Machine-learning estimates, not calculations

{"compound": "4H-SiC", "space_group": "P63mc", "system": "In on C's site next to a vacancy of Si", "method": "ML-HSE06", "remark": "shallow levels aren't counted", "transition level above valence band (+2/+1) [eV]": 0.15}
{"compound": "alpha-alumina", "space_group": "R-3c", "system": "vacancy–C defect pair (V_O–C_i)", "method": "estimated HSE06", "remark": "shallow levels aren't counted", "transition level above valence band (+6/+4) [eV]": 0.79}
{"compound": "α-quartz germanium dioxide", "system": "P–S defect pair (PGe–SO)", "method": "ML-predicted HSE06", "remark": "shallow levels aren't counted", "transition level above valence band (+1/-1) [eV]": 4.78}
{"compound": "monoclinic zirconia", "system": "C–I defect pair (CO–IO)", "method": "surrogate HSE06", "remark": "shallow levels aren't counted", "transition level above valence band (+7/+5) [eV]": 2.29}